Output of a DFT surrogate for possibly hypothetical materials

According to ML-DFT (r2SCAN), Tm₃HfReNi₂Ge₂ (I4̄) has a 400–700 nm absorption cross section per volume of a sphere in water in the small-particle limit of 14.2 μm²/μm³. According to ML-DFT (r2SCAN), SrRh2Al2B (P4/mmm) has a 400–700 nm absorption cross section per volume of a sphere in water in the small-particle limit of 17.8 μm²/μm³. At the ML-r2SCAN+rVV10 level, IrNiSb (P-3m1) shows a 400–700 nm absorption cross section per volume of a sphere in water in the small-particle limit of 17.7 μm²/μm³. At the ML-DFT (r2SCAN) level, BaPd₃Au₂ (P6/mmm) shows a 400–700 nm absorption cross section per volume of a sphere in water in the small-particle limit of 17.2 μm²/μm³. According to ML-DFT (r2SCAN), Mg12In3Sn (P4/mmm) has a 400–700 nm absorption cross section per volume of a sphere in water in the small-particle limit of 7.58 μm²/μm³. At the ML-r2SCAN+rVV10 level, BaCu₃Te₃ (P6₃/m) shows a 400–700 nm absorption cross section per volume of a sphere in water in the small-particle limit of 4.43 μm²/μm³. At the ML-DFT (r2SCAN) level, LaPt2AgGe (P4/nmm) shows a 400–700 nm absorption cross section per volume of a sphere in water in the small-particle limit of 18.3 μm²/μm³. At the ML-DFT (r2SCAN) level, Sr₄Mg₃Ga₁₁Rh (Pm3̄m) shows a 400–700 nm absorption cross section per volume of a sphere in water in the small-particle limit of 14.2 μm²/μm³.